Machine-learning estimates, not calculations

At the surrogate HSE06 level, the Co$_{i}$–V$_{S}$ complex in 2H-WS$_{2}$ shows a binding energy (positive if they attract) (between neutral defects) of 1.55 eV.

According to ML-HSE06, the N$_{i}$–Fe$_{i}$ complex in c-In$_{2}$O$_{3}$ has a binding energy (positive if they attract) (Fermi level at mid-gap) of 0.15 eV.